Predictions of a model fitted to DFT for known or invented materials:

We ran ML-r2SCAN and r2SCAN+rVV10 on monoclinic Ba3 Mg1 Se4 (space group #10) and found that its optical dielectric constant is 5.07.